These calculated values have been blurred a little, so none is exact.

Going by approximate r²SCAN, the solute segregation energy ΔE_seg referenced to a bulk-like site in Ge for interstitial Cu at the Ge/Si(110) interface (areal density 0.8 × 10¹⁴ cm⁻²) (remark: another sort of site lies lower) should be about -0.4 eV.
Approximate r²SCAN puts the solute segregation energy ΔE_seg referenced to a bulk-like site in Ge for a substitutional N impurity (Ge or Si site) at the Ge-on-Si(111) interface (areal density 1.95 × 10¹⁴ cm⁻²) (remark: another sort of site lies lower) at about -0.51 eV.
Checked the approximate HSE solute segregation energy ΔE_seg referenced to a bulk-like site in Ge for interstitial O at the Ge/Si(110) interface (areal density 1.59 × 10¹⁴ cm⁻²) and got -1.61 eV.
The approximate r²SCAN prediction for the segregation energy E_seg from the In₀.₅Al₀.₅As interior of substitutional P on the As site at the In₀.₅Al₀.₅As/In₀.₅Ga₀.₅As(001) interface (areal density 0.72 × 10¹⁴ cm⁻²) is about -0.02 eV.
Entry for Se substituting for Ge or Si at the Si/Si₀.₇₅Ge₀.₂₅(001) interface (areal density 1.66 × 10¹⁴ cm⁻²) (remark: the alloy is an ordered stand-in): approximate r²SCAN segregation energy E_seg from the Si₀.₇₅Ge₀.₂₅ interior = about -0.03 eV.
For the solute segregation energy ΔE_seg referenced to a bulk-like site in Si of F (interstitial) at the boundary between the Si₀.₅Ge₀.₅ layer and the underlying Si(110) (areal density 1.19 × 10¹⁴ cm⁻²) (remark: the alloy is an ordered stand-in), approximate r²SCAN yields about 0.00 eV.
Here the solute segregation energy ΔE_seg referenced to a bulk-like site in Si for a substitutional N impurity (Ge or Si site) at the Ge-on-Si(001) interface (areal density 1.69 × 10¹⁴ cm⁻²) (remark: another sort of site lies lower) is given by approximate r²SCAN as -0.08 eV.
Note that the approximate r²SCAN segregation energy E_seg from the GaAs interior for Li (interstitial) at the boundary between the GaAs layer and the underlying Ge(001) (areal density 0.78 × 10¹⁴ cm⁻²) is -0.25 eV.
